Properties predicted by machine learning for real and hypothetical materials

SrSnO₃(001)/NiAl(110) interface
functional: ML-r²SCAN+rVV10 with HSE06 band edges
electron barrier: 0.1 eV

Pb(111) on V2O5(001) (shcherbinaite structure)
functional: ML-r²SCAN+rVV10 with HSE06 band edges
electron barrier: 0.5 eV

SnO₂(110)/Ru(0001) interface
functional: ML-r²SCAN+rVV10 with HSE06 band edges
electron barrier: 0.0 eV

diamond-structured C(001)/Al(001) interface
functional: ML-r²SCAN+rVV10 with HSE06 band edges
electron barrier: 4.4 eV

BaO-terminated BaZrO₃(001)/Mo(110) interface
functional: ML-r²SCAN+rVV10 with HSE06 band edges
electron barrier: 1.0 eV

MgCO₃(10−14)/Rh(001) interface
functional: ML-r²SCAN+rVV10 with HSE06 band edges
electron barrier: 3.0 eV

RuAl(110) on SnO2-ended BaSnO3(001) (cubic perovskite structure)
functional: ML-r²SCAN+rVV10 with HSE06 band edges
electron barrier: -0.3 eV

Cu(001) on LiCl(110) (rock salt structure)
functional: ML-r²SCAN+rVV10 with HSE06 band edges
electron barrier: 3.7 eV

Ca-terminated CaSnO₃(010)/Ba(110) interface
functional: ML-r²SCAN+rVV10 with HSE06 band edges
electron barrier: -0.1 eV

BeAl₂O₄(100)/Pt₃Sn(111) interface
functional: ML-r²SCAN+rVV10 with HSE06 band edges
electron barrier: 5.6 eV

YVO₄(100)/Be(0001) interface
functional: ML-r²SCAN+rVV10 with HSE06 band edges
electron barrier: 0.4 eV

KBr(110)/Pb(111) interface
functional: ML-r²SCAN+rVV10 with HSE06 band edges
electron barrier: 2.4 eV